Estimated by a model fitted to DFT

crystal & theory & remark & work of separation [J/m²] \\
\hline
LaCuO3 (10-14) deposited on GaAs (110) & ML-estimated r²SCAN+rVV10 & this method failed a lab check: work of separation & 1.97 \\
LaPb3 (100) deposited on KO (110) & ML-estimated r²SCAN+rVV10 & this method failed a lab check: work of separation & 0.92 \\
Sn (110) deposited on TiGe2 (001) & ML-estimated r²SCAN+rVV10 & - & 1.54 \\
Ti5Te4 (110) deposited on Li2Se (111) & ML-estimated r²SCAN+rVV10 & this method failed a lab check: work of separation & 0.4 \\
ZrTe3 (001) deposited on V2C (110) & ML-estimated r²SCAN+rVV10 & - & 2.75 \\
Cmce Ba2PdF6(100) on F-43m TiPtGe(100) & ML-estimated r²SCAN+rVV10 & - & 1.85 \\
Pnma YCuS2(100) on I4/mmm K2MgH4(001) & ML-estimated r²SCAN+rVV10 & - & 0.35 \\
CoB (001) deposited on YNi2 (111) & ML-estimated r²SCAN+rVV10 & - & 3.93 \\